Estimated by a model fitted to DFT

Task: estimate the ML-estimated r²SCAN+rVV10 result for the Nb3Ge(110)/WO3(001) interface (remark: this method failed a lab check: work of separation).
Answer: work of separation 2.54 J/m²

Q: What does ML-estimated r²SCAN+rVV10 give for the LaMg3(111)/Ti3SiC2(0001) interface?
A: The work of separation is 3.18 J/m².

Task: estimate the ML-estimated r²SCAN+rVV10 result for P-4m2 InGaSb2(100) [zincblende (110)] on Pm-3m LaAlO3(110).
Answer: work of separation 0.82 J/m²

Task: estimate the ML-estimated r²SCAN+rVV10 result for C2/c LaNbO4(110) on Fm-3m Na2O(111).
Answer: work of separation 1.13 J/m²

Task: estimate the ML-estimated r²SCAN+rVV10 result for the TaB2(0001)/Zr2Ni(110) interface.
Answer: work of separation 6.13 J/m²

Task: estimate the ML-estimated r²SCAN+rVV10 result for the InGaAs2(112) [zincblende (110)]/LiH(100) interface.
Answer: work of separation 0.45 J/m²

Q: What does ML-estimated r²SCAN+rVV10 give for Fm-3m TiC(100) on P-421c Pd4Se(001)?
A: The work of separation is 2.53 J/m².

Task: estimate the ML-estimated r²SCAN+rVV10 result for the TaS2(0001)/LaTe(100) interface.
Answer: work of separation 1.84 J/m²